Formula & Symmetry & System & Functional & Remark & Defect formation energy at the valence band maximum (q = 0) [eV] \\
\hline
In4AsP3 & Amm2 & Sb on P's site, in the growth that favours it most & ML-r2SCAN+rVV10 with HSE06 band edges & further charges may be stable & 0.24 \\
Al$_2$SnSe & I-42d, #122 & tin-on-selenium antisite ($\mathrm{Sn_{Se}}$), in the growth regime where the defect forms most readily & ML-r2SCAN with HSE06 band edges & further charges may be stable & 1.39 \\
InSb & P63mc & interstitial In, in the growth that favours it most & ML-r2SCAN+rVV10 with HSE06 band edges & further charges may be stable & 1.26 \\
Ba$_5$Sn$_2$O$_9$ & C2/m, #12 & chlorine at the oxygen position ($\mathrm{Cl_{O}}$), in the growth regime where the defect forms most readily & ML-r2SCAN with HSE06 band edges & further charges may be stable & 3.13 \\
CaH$_2$ & Pnma, #62 & lithium at the calcium position ($\mathrm{Li_{Ca}}$), in the growth regime where the defect forms most readily & ML-r2SCAN with HSE06 band edges & further charges may be stable & 2.55 \\
Sr5As2O2 & Ima2 & O vacancy, in the growth that favours it most & ML-r2SCAN+rVV10 with HSE06 band edges & further charges may be stable & 0.70 \\
CdZn$_4$Te$_4$S & Imm2, #44 & tin at the sulfur position ($\mathrm{Sn_{S}}$), in the growth regime where the defect forms most readily & ML-r2SCAN+rVV10 with HSE06 band edges & further charges may be stable & 1.59 \\
Ba2BiSbI6 & R-3 & K on Ba's site, in the growth that favours it most & ML-r2SCAN with HSE06 band edges & further charges may be stable & 0.73 \\
BaAgScS$_3$ & P2$_1$/m, #11 & vacancy on the barium sublattice ($\mathrm{V_{Ba}}$), in the growth regime where the defect forms most readily & ML-r2SCAN+rVV10 with HSE06 band edges & further charges may be stable & 1.72 \\
CaZn2As2 & Pnma & Zn on Ca's site, in the growth that favours it most & ML-r2SCAN with HSE06 band edges & further charges may be stable & 0.64 \\
HfSe$_2$ & I-42d, #122 & vacancy on the selenium sublattice ($\mathrm{V_{Se}}$), in the growth regime where the defect forms most readily & ML-r2SCAN+rVV10 with HSE06 band edges & further charges may be stable & 2.39 \\
WSeS & P-3m1, #164 & phosphorus at the sulfur position ($\mathrm{P_{S}}$), in the growth regime where the defect forms most readily & ML-r2SCAN+rVV10 with HSE06 band edges & further charges may be stable & 1.15 \\
BeRh$_2$O$_4$ & Fd-3m, #227 & iron at the rhodium position ($\mathrm{Fe_{Rh}}$), in the growth regime where the defect forms most readily & ML-r2SCAN with HSE06 band edges & further charges may be stable & 0.46 \\
Sb$_2$Se$_3$ & C2/m, #12 & bromine at the selenium position ($\mathrm{Br_{Se}}$), in the growth regime where the defect forms most readily & ML-r2SCAN+rVV10 with HSE06 band edges & further charges may be stable & 0.77 \\
Ba$_2$SbAsO$_7$ & P1, #1 & lanthanum at the barium position ($\mathrm{La_{Ba}}$), in the growth regime where the defect forms most readily & ML-r2SCAN with HSE06 band edges & further charges may be stable & 1.56 \\
ordered CdS$_{0.25}$Se$_{0.75}$ & Pmm2, #25 & samarium at the cadmium position ($\mathrm{Sm_{Cd}}$), in the growth regime where the defect forms most readily & ML-r2SCAN+rVV10 with HSE06 band edges & further charges may be stable & 1.44 \\
CaBiO(BO$_3$) & Ccc2, #37 & boron-on-bismuth antisite ($\mathrm{B_{Bi}}$), in the growth regime where the defect forms most readily & ML-r2SCAN with HSE06 band edges & further charges may be stable & 2.13 \\
BaZn$_2$As$_2$ & P-3m1, #164 & phosphorus at the arsenic position ($\mathrm{P_{As}}$), in the growth regime where the defect forms most readily & ML-r2SCAN+rVV10 with HSE06 band edges & further charges may be stable & 0.09 \\
Rb2Li14Pb3O14 & Immm & Rh on Li's site, in the growth that favours it most & ML-r2SCAN with HSE06 band edges & further charges may be stable & 3.55 \\
BeSnAsP & I2$_1$2$_1$2$_1$, #24 & silicon at the tin position ($\mathrm{Si_{Sn}}$), in the growth regime where the defect forms most readily & ML-r2SCAN with HSE06 band edges & further charges may be stable & 0.16 \\
ZnSnSbAs & Cc, #9 & nitrogen at the antimony position ($\mathrm{N_{Sb}}$), in the growth regime where the defect forms most readily & ML-r2SCAN+rVV10 with HSE06 band edges & further charges may be stable & 2.17 \\
Ra$_2$In$_2$O$_5$ & Ima2, #46 & tin at the indium position ($\mathrm{Sn_{In}}$), in the growth regime where the defect forms most readily & ML-r2SCAN with HSE06 band edges & further charges may be stable & 0.49 \\
CaAl$_2$O$_4$ & P2$_1$/m, #11 & hydrogen at an interstitial site ($\mathrm{H_{i}}$), in the growth regime where the defect forms most readily & ML-r2SCAN with HSE06 band edges & further charges may be stable & 3.38 \\
CaZr$_2$MnO$_7$ & P2, #3 & nitrogen at the oxygen position ($\mathrm{N_{O}}$), in the growth regime where the defect forms most readily & ML-r2SCAN with HSE06 band edges & further charges may be stable & 3.79 \\
K$_2$HfSi$_2$O$_7$ & P-1, #2 & vacancy on the oxygen sublattice ($\mathrm{V_{O}}$), in the growth regime where the defect forms most readily & ML-r2SCAN with HSE06 band edges & further charges may be stable & 1.31 \\
Be$_6$Al$_4$In$_2$As$_3$P$_9$ & P-1, #2 & oxygen at the arsenic position ($\mathrm{O_{As}}$), in the growth regime where the defect forms most readily & ML-r2SCAN with HSE06 band edges & further charges may be stable & 2.80 \\
La3BiO6 & R-3 & Hf on La's site, in the growth that favours it most & ML-r2SCAN with HSE06 band edges & further charges may be stable & 2.63 \\
HgCd$_2$Te$_2$Se & Cmc2$_1$, #36 & antimony at the tellurium position ($\mathrm{Sb_{Te}}$), in the growth regime where the defect forms most readily & ML-r2SCAN+rVV10 with HSE06 band edges & further charges may be stable & 1.24 \\
PbSe (lead(II) selenide) & Fm-3m, #225 & Er-for-Pb substitution, in the growth that favours it most & ML-r2SCAN+rVV10 with HSE06 band edges & further charges may be stable & 0.20 \\
GaGeO$_3$ & P-31m, #162 & fluorine at the oxygen position ($\mathrm{F_{O}}$), in the growth regime where the defect forms most readily & ML-r2SCAN with HSE06 band edges & further charges may be stable & 1.68 \\
Ca$_{18}$BiTeBr$_7$N$_8$ & R-3m, #166 & cobalt at the bromine position ($\mathrm{Co_{Br}}$), in the growth regime where the defect forms most readily & ML-r2SCAN with HSE06 band edges & further charges may be stable & 1.85 \\
TmMoO$_4$F & C2/m, #12 & chlorine at the oxygen position ($\mathrm{Cl_{O}}$), in the growth regime where the defect forms most readily & ML-r2SCAN with HSE06 band edges & further charges may be stable & 1.99 \\